Values estimated by a neural network for real and hypothetical materials.

Crystal; Symmetry; Case; Theory; Result
BaYBSe4; P21/m; at 300 K; ML-r²SCAN; k_L (no isotope scattering) 0.89 W/m-K
CuHgBe2AlTe5; C222; temperature: 300; ML-r²SCAN; isotopically pure average lattice thermal conductivity at 300 K (r2SCAN, BTE) 3.6 W/m-K
LiYGe2Se4; Cm; -; ML-r²SCAN; isotopically pure average lattice thermal conductivity at 300 K (r2SCAN, BTE) 1.47 W/m-K
KFe3MoCO10; P-1; at 300 K; ML-r2SCAN+U; k_L (no isotope scattering) 1.95 W/m-K
GdScGeO5; Cm; at 300 K; ML-r²SCAN; k_L (no isotope scattering) 4.8 W/m-K
Sc3Al5Bi2Te8W6; P-1; temperature: 300; ML-r²SCAN; isotopically pure average lattice thermal conductivity at 300 K (r2SCAN, BTE) 3.6 W/m-K
Li4HP5O15; P-1; at 300 K; ML-r²SCAN; k_L (no isotope scattering) 2.21 W/m-K
RbTaSBr4; C2; at 300 K; ML-r2SCAN+rVV10; k_L (no isotope scattering) 0.53 W/m-K
Ba2VO4; P3m1; at 300 K; ML-r²SCAN; k_L (no isotope scattering) 1.34 W/m-K
MgCdZnS3; Cc; at 300 K; ML-r²SCAN; k_L (no isotope scattering) 8.1 W/m-K
Cu2ZnSiTe4; I-42m; temperature: 300; ML-r2SCAN+rVV10; isotopically pure average lattice thermal conductivity at 300 K (r2SCAN, BTE) 9.5 W/m-K
Mg3ScN3; P1; temperature: 300; ML-r²SCAN; isotopically pure average lattice thermal conductivity at 300 K (r2SCAN, BTE) 8.9 W/m-K